- Ni3MgTa2O9 (space group P-3m1): ML-DFT (r2SCAN) average ħω_LO 74.1 meV
- LaCl3 (space group Cmcm, No. 63): ML-r2SCAN+rVV10 and r2SCAN average ħω_LO 29.6 meV
- Ge2TiO6 (space group C2/c, No. 15): ML-DFT (r2SCAN) average ħω_LO 75.8 meV
- Mg2Ga2Fe3O8 (space group C2/m): ML-DFT (r2SCAN) average ħω_LO 73.0 meV
- Sc2S3 (space group P-31c, No. 163): ML-r2SCAN+rVV10 and r2SCAN average ħω_LO 47.6 meV
- La3SbO7 (space group Cmcm): ML-DFT (r2SCAN) average ħω_LO 57.1 meV
- AsOBr3 (space group P-421m, No. 113): ML-r2SCAN+rVV10 and r2SCAN average ħω_LO 28.5 meV
- LaErO3 (space group Pnma): ML-DFT (r2SCAN) average ħω_LO 59.2 meV
- CaRu2O6 (space group P1): ML-r2SCAN+rVV10 and r2SCAN average ħω_LO 64.0 meV
- CuGa2Be2Te3SeO6 (space group P-1, No. 2): ML-DFT (r2SCAN) average ħω_LO 46.1 meV
- CuPS (space group Pnma, No. 62): ML-DFT (r2SCAN) average ħω_LO 38.9 meV
- Cu4NaKAs2 (space group R-3m, No. 166): ML-r2SCAN+rVV10 and r2SCAN average ħω_LO 17.5 meV
- Co3Cd2O8 (space group Cc, No. 9): ML-r2SCAN+U average ħω_LO 48.5 meV
- Ge7H5KO5S (space group P-1, No. 2): ML-r2SCAN+rVV10 and r2SCAN average ħω_LO 41.1 meV
- Ca3TeSe2 (space group Cc, No. 9): ML-r2SCAN+rVV10 and r2SCAN average ħω_LO 29.4 meV
- CdAg2GeSe2S2 (space group C2, No. 5): ML-DFT (r2SCAN) average ħω_LO 23.4 meV